Machine-learning estimates, not calculations

estimated r²SCAN+rVV10 predicts that hexagonal SrP(10-10) with a hexagonal TiB2(10-11) overlayer (remark: this method failed a lab check: work of separation) has an ideal work of separation (W_sep) of 2.11 J m⁻².
estimated r²SCAN+rVV10 predicts that cubic SrO(100) with an orthorhombic WP2(010) overlayer (remark: this method failed a lab check: work of separation) has an ideal work of separation (W_sep) of 0.61 J m⁻².
estimated r²SCAN+rVV10 predicts that I4/mcm Hf2Si(001) on P63/mmc AuSn(10-11) has an ideal work of separation (W_sep) of 3.39 J m⁻².
estimated r²SCAN+rVV10 predicts that Fd-3m YNi2(111) on Pm-3m SrTl(111) has an ideal work of separation (W_sep) of 1.92 J m⁻².
estimated r²SCAN+rVV10 gives tetragonal YPO4(100) with a tetragonal Pr2O2Te(101) overlayer an ideal work of separation (W_sep) of 0.66 J m⁻².
estimated r²SCAN+rVV10 gives Pm-3m LaSn3(100) on Fm-3m Ir(110) an ideal work of separation (W_sep) of 3.91 J m⁻².
estimated r²SCAN+rVV10 predicts that tetragonal Zr3GeO8(001) with a B1 NdTe(100) overlayer (remark: this method failed a lab check: work of separation) has an ideal work of separation (W_sep) of 1.46 J m⁻².
estimated r²SCAN+rVV10 gives monoclinic Co2Al9(011) with a cubic Fe(110) overlayer an ideal work of separation (W_sep) of 3.89 J m⁻².
estimated r²SCAN+rVV10 gives Fd-3m NdPt2(110) on Ia-3 Dy2O3(110) (remark: this method failed a lab check: work of separation) an ideal work of separation (W_sep) of 1.91 J m⁻².
estimated r²SCAN+rVV10 predicts that Cmcm Hf3AlN(001) on C2/c Cu6Sn5(110) has an ideal work of separation (W_sep) of 2.58 J m⁻².
estimated r²SCAN+rVV10 predicts that Pm-3m LaZn(100) on Fm-3m ZrO2(110) (remark: this method failed a lab check: work of separation) has an ideal work of separation (W_sep) of 1.73 J m⁻².
estimated r²SCAN+rVV10 gives hexagonal Li3P(0001) with an α-Li2O(111) overlayer an ideal work of separation (W_sep) of 0.62 J m⁻².
estimated r²SCAN+rVV10 predicts that Cmcm ZrSi2(010) on Pm-3m TiRu(111) has an ideal work of separation (W_sep) of 5.15 J m⁻².
estimated r²SCAN+rVV10 gives Cmcm Pd3S(111) on I4/mmm In(101) an ideal work of separation (W_sep) of 2.78 J m⁻².
estimated r²SCAN+rVV10 predicts that orthorhombic Y3Ge5(010) with a tetragonal TiSb2(101) overlayer has an ideal work of separation (W_sep) of 1.54 J m⁻².
estimated r²SCAN+rVV10 predicts that tetragonal CuAlS2(101) with a monoclinic In2Ge2O7(010) overlayer has an ideal work of separation (W_sep) of 1.19 J m⁻².
estimated r²SCAN+rVV10 gives tetragonal CuAlS2(110) with a t-ZrO2(001) overlayer an ideal work of separation (W_sep) of 1.51 J m⁻².
estimated r²SCAN+rVV10 predicts that trigonal MgCl2(0001) with a cubic CuI(100) overlayer has an ideal work of separation (W_sep) of 0.16 J m⁻².
estimated r²SCAN+rVV10 predicts that cubic C(111) with a cubic Fe(111) overlayer (remark: this method failed a lab check: work of separation) has an ideal work of separation (W_sep) of 3.98 J m⁻².
estimated r²SCAN+rVV10 predicts that rhombohedral RbSmS2(10-14) with a tetragonal SmSF(001) overlayer has an ideal work of separation (W_sep) of 0.48 J m⁻².
estimated r²SCAN+rVV10 predicts that tetragonal LaCuOS(102) with a tetragonal FePt(100) overlayer (remark: this method failed a lab check: work of separation) has an ideal work of separation (W_sep) of 2.07 J m⁻².
estimated r²SCAN+rVV10 gives distorted antiperovskite Ca3AsN(110) with a trigonal Tm2O2S(0001) overlayer an ideal work of separation (W_sep) of 1.17 J m⁻².
estimated r²SCAN+rVV10 gives rock-salt NiO(100) with a full-Heusler Co2MnSn(100) overlayer (remark: this method failed a lab check: work of separation) an ideal work of separation (W_sep) of 2.63 J m⁻².
estimated r²SCAN+rVV10 gives Bi(0001) on ThO2(110) (fluorite structure) (remark: this method failed a lab check: a work of adhesion's change between two substrates) a separation work of 0.52 J m⁻².
estimated r²SCAN+rVV10 predicts that tetragonal CoGa3(001) with a hexagonal Nd(0001) overlayer has an ideal work of separation (W_sep) of 2.92 J m⁻².
estimated r²SCAN+rVV10 predicts that triclinic HfZrO4(001) [baddeleyite (001)] with a cubic LuMg(100) overlayer (remark: this method failed a lab check: work of separation) has an ideal work of separation (W_sep) of 3.52 J m⁻².
estimated r²SCAN+rVV10 gives rutile-type RuO2(100) with an orthorhombic Mo2C(101) overlayer an ideal work of separation (W_sep) of 3.87 J m⁻².
estimated r²SCAN+rVV10 gives hexagonal CaIn2P2(10-10) with a full-Heusler Co2MnAl(110) overlayer (remark: this method failed a lab check: work of separation) an ideal work of separation (W_sep) of 1.52 J m⁻².
estimated r²SCAN+rVV10 gives orthorhombic FeAl3Si2(100) with a TaN(11-20) (P-62m) overlayer an ideal work of separation (W_sep) of 2.17 J m⁻².
estimated r²SCAN+rVV10 predicts that cubic Rb2Se(110) with a tetragonal FeNi(001) overlayer (remark: this method failed a lab check: work of separation) has an ideal work of separation (W_sep) of 0.82 J m⁻².
estimated r²SCAN+rVV10 predicts that tetragonal HfSiS(001) with a hexagonal Pt2Ge(10-10) overlayer has an ideal work of separation (W_sep) of 1.21 J m⁻².
estimated r²SCAN+rVV10 predicts that Fm-3m PaN(111) on Cmcm TiSi2(001) has an ideal work of separation (W_sep) of 3.17 J m⁻².